| compound | space group | system | theory | result |
|---|---|---|---|---|
| trigonal CdZnSn2GeTe3Se2 | P3m1 | - | ML-r2SCAN+rVV10 | isotropic average of the lattice thermal conductivity tensor at 300 K without isotopic disorder (phonon Boltzmann equation, r2SCAN meta-GGA) 1.2 W m⁻¹ K⁻¹ |
| monoclinic Mn6Co4Ni4P2O25 | C2/m | 300 K | ML-r2SCAN+U | κ_L (isotopically pure) 10 W m⁻¹ K⁻¹ |
| rhombohedral Li3MgCrRe3B8P16 | R3m | temperature: 300 | ML-r2SCAN | isotropic average of the lattice thermal conductivity tensor at 300 K without isotopic disorder (phonon Boltzmann equation, r2SCAN meta-GGA) 12 W m⁻¹ K⁻¹ |
| Pd3Sn2Ge3P6 | P1 | at 300 K | ML-r2SCAN | κ_L (isotopically pure) 8 W m⁻¹ K⁻¹ |
| hexagonal CaLiBi | P63mc | 300 K | ML-r2SCAN+rVV10 | κ_L (isotopically pure) 3 W m⁻¹ K⁻¹ |
| orthorhombic BaMg2O3 | Immm | 300 K | ML-r2SCAN | κ_L (isotopically pure) 9 W m⁻¹ K⁻¹ |
| Zn3CuSb2F18 | Cc | at 300 K | ML-r2SCAN+U+rVV10 | κ_L (isotopically pure) 1.3 W m⁻¹ K⁻¹ |
| triclinic Er6PdCl10 | P-1 | 300 K | ML-r2SCAN+rVV10 | κ_L (isotopically pure) 1.2 W m⁻¹ K⁻¹ |
| SrMn2F8 | C2 | at 300 K | ML-r2SCAN+U | κ_L (isotopically pure) 1.3 W m⁻¹ K⁻¹ |
| CdMgSbAs | Pca21 | - | ML-r2SCAN | isotropic average of the lattice thermal conductivity tensor at 300 K without isotopic disorder (phonon Boltzmann equation, r2SCAN meta-GGA) 1.8 W m⁻¹ K⁻¹ |
| tetragonal MgZn3Se4 | P-4m2 | 300 K | ML-r2SCAN+rVV10 | κ_L (isotopically pure) 14 W m⁻¹ K⁻¹ |
| rhombohedral Na6Sr3Pb3Cu6La6Sb2S32 | R3 | - | ML-r2SCAN | isotropic average of the lattice thermal conductivity tensor at 300 K without isotopic disorder (phonon Boltzmann equation, r2SCAN meta-GGA) 0.6 W m⁻¹ K⁻¹ |
| orthorhombic Zr7TiCuAsO19 | Pmn21 | 300 K | ML-r2SCAN+U | κ_L (isotopically pure) 2.2 W m⁻¹ K⁻¹ |
| triclinic CsInSi7Se12 | P1 | temperature: 300 | ML-r2SCAN | isotropic average of the lattice thermal conductivity tensor at 300 K without isotopic disorder (phonon Boltzmann equation, r2SCAN meta-GGA) 0.31 W m⁻¹ K⁻¹ |
| tetragonal BaMgAsF | P4/nmm | - | ML-r2SCAN | isotropic average of the lattice thermal conductivity tensor at 300 K without isotopic disorder (phonon Boltzmann equation, r2SCAN meta-GGA) 5 W m⁻¹ K⁻¹ |
| trigonal BaNiO2 | P3 | 300 K | ML-r2SCAN+U | κ_L (isotopically pure) 3.1 W m⁻¹ K⁻¹ |
| ScInIrO6 | P321 | - | ML-r2SCAN | isotropic average of the lattice thermal conductivity tensor at 300 K without isotopic disorder (phonon Boltzmann equation, r2SCAN meta-GGA) 7 W m⁻¹ K⁻¹ |
| tetragonal LaVO4 | I41/amd | - | ML-r2SCAN+rVV10 | isotropic average of the lattice thermal conductivity tensor at 300 K without isotopic disorder (phonon Boltzmann equation, r2SCAN meta-GGA) 8 W m⁻¹ K⁻¹ |
| Mg2Hg3SeS4 | I-4m2 | - | ML-r2SCAN+rVV10 | isotropic average of the lattice thermal conductivity tensor at 300 K without isotopic disorder (phonon Boltzmann equation, r2SCAN meta-GGA) 0.8 W m⁻¹ K⁻¹ |
| CdSiP2 chalcopyrite | - | temperature: 300 | ML-r2SCAN | isotropic average of the lattice thermal conductivity tensor at 300 K without isotopic disorder (phonon Boltzmann equation, r2SCAN meta-GGA) 14 W m⁻¹ K⁻¹ |
| tetragonal MgGaAlTe4 | I-4 | temperature: 300 | ML-r2SCAN+rVV10 | isotropic average of the lattice thermal conductivity tensor at 300 K without isotopic disorder (phonon Boltzmann equation, r2SCAN meta-GGA) 5 W m⁻¹ K⁻¹ |
| Fe2Ti3O8 | C2/m | at 300 K | ML-r2SCAN+U | κ_L (isotopically pure) 5 W m⁻¹ K⁻¹ |
| hexagonal NdN | P63mc | - | ML-r2SCAN+rVV10 | isotropic average of the lattice thermal conductivity tensor at 300 K without isotopic disorder (phonon Boltzmann equation, r2SCAN meta-GGA) 46 W m⁻¹ K⁻¹ |
| trigonal AgLaIrF6 | P-31c | 300 K | ML-r2SCAN+U | κ_L (isotopically pure) 1.0 W m⁻¹ K⁻¹ |
| triclinic SrAl8Si2Ni3C10 | P-1 | 300 K | ML-r2SCAN | κ_L (isotopically pure) 11 W m⁻¹ K⁻¹ |
| monoclinic Ga2SiTe5 | Cc | - | ML-r2SCAN+rVV10 | isotropic average of the lattice thermal conductivity tensor at 300 K without isotopic disorder (phonon Boltzmann equation, r2SCAN meta-GGA) 2.0 W m⁻¹ K⁻¹ |
| monoclinic Na7LiMg8Ge16O48 | C2/c | 300 K | ML-r2SCAN+U | κ_L (isotopically pure) 2.3 W m⁻¹ K⁻¹ |
| triclinic MnNbO3 | P-1 | 300 K | ML-r2SCAN+U | κ_L (isotopically pure) 7 W m⁻¹ K⁻¹ |
| monoclinic BeAs2S4 | C2/m | 300 K | ML-r2SCAN+rVV10 | κ_L (isotopically pure) 4 W m⁻¹ K⁻¹ |
| orthorhombic LiB3O5 | Pna21 | temperature: 300 | ML-r2SCAN | isotropic average of the lattice thermal conductivity tensor at 300 K without isotopic disorder (phonon Boltzmann equation, r2SCAN meta-GGA) 5 W m⁻¹ K⁻¹ |
| Er4O3(FeO3)2 | P21/c | at 300 K | ML-r2SCAN | κ_L (isotopically pure) 2.4 W m⁻¹ K⁻¹ |
| orthorhombic RbCuO | Cmcm | 300 K | ML-r2SCAN+rVV10 | κ_L (isotopically pure) 2.0 W m⁻¹ K⁻¹ |